These calculated values have been blurred a little, so none is exact.

Approximate r²SCAN segregation energy from bulk Ge for Sb incorporated on Ge or Si sites at the boundary between the Ge layer and the underlying Si(001) (1.69×10¹⁴ per cm²): about -0.17 eV.
The approximate r²SCAN upper limit of the migration energy for three-dimensional diffusion for Hf migration by the interstitial mechanism in YOF (R-3m, rhombohedral, charge +2, unpaired electrons: 2) (remark: If the spin changes on the way, to 0 unpaired electrons, the barrier in r2SCAN could be as low as 3.91 eV) is about 4.56 eV.
Method: approximate r²SCAN; property: energy barrier for migration within the (0 0 1) plane; structure: platinum interstitial migration in BN (P63/mmc, hexagonal, net charge 0); value: about 0.7 eV.
What does approximate r²SCAN give for the (+/0) CTL above the VBM of an oxygen–fluorine defect pair (O_{C}–F_{i}) in 4H-SiC (P63mc)? 2.58 eV.
For Pm-3m PrCd(100) on P42/nmc HfO2(001) (remark: this method failed a lab check: work of separation), we find the approximate r2SCAN+rVV10 interfacial work of separation to be about 1.5 J/m^2.
The approximate r2SCAN+rVV10 number for the rigid work of separation of Ru (0001)/monolayer MoTe2 is about 1.97 J/m^2.
For Ge/Si0.375Ge0.625 on Si0.25Ge0.75(001), the valence band offset (Ge relative to Si0.375Ge0.625) expected from approximate HSE06 + SOC is about 0.27 eV.
Within the approximate r2SCAN+rVV10 with HSE06 band edges approximation, the conduction band offset (InNbO4 relative to BN) for InNbO4 (110) (P2/c)/BN (110) (F-43m) takes the value about -2.6 eV.
According to approximate r²SCAN, the highest transition state energy for dopant hopping for Te migration by the vacancy mechanism in SiC (F-43m, 3C, on Si's site, paired with a vacancy of Si, charge +1, unpaired electrons: 1) equals 4.63 eV.
The short answer is that the approximate HSE06 pairing energy (neutral defects, positive = bound) for B on Si's site next to C on N's site in Si2N2O (Cmc21) (remark: B_Si–C_N can rearrange into a lower defect) is about 0.7 eV.
The predicted valence band offset (AlSb relative to InP0.625Sb0.375) for the AlSb–InPSb (Sb fraction 0.375) heterointerface, pseudomorphic on InP0.375Sb0.625(110), using approximate HSE06 + SOC, is -0.05 eV.
In this work, the conduction band offset (CdS0.6875Se0.3125 relative to InAs0.6875P0.3125) for the InAsP (P fraction 0.3125)–CdSSe (Se fraction 0.3125) heterointerface, pseudomorphic on InP(110) (remark: this method failed a lab check: barrier for electrons) at the approximate HSE06 + SOC level is about 0.07 eV.
Density functional theory with approximate r²SCAN puts the relative energy of the most stable configuration found at 5.87 Å separation (q = -2, closest pair set to zero) for a zinc–zinc defect pair (Zn_{Ga}–Zn_{Ga}) in CuAu-I ordered In0.5Ga0.5As (P-4m2, an ordered alloy) at about 0.0 eV.
For a system consisting of C_As at the Al0.25Ga0.75As/GaAs(001) interface (1.56×10¹⁴ per cm²), the approximate r²SCAN energy of the As-site substitutional defect in the first atomic layer on the Al0.25Ga0.75As side, relative to the primary interface site is about -0.04 eV.
Entry for crystalline HfWC2 deposited on a-Al2O3, with 7 interfacial O atoms per nm² (remark: a learned potential made the glass): approximate r²SCAN unrelaxed work of adhesion = about 1.67 J/m^2.
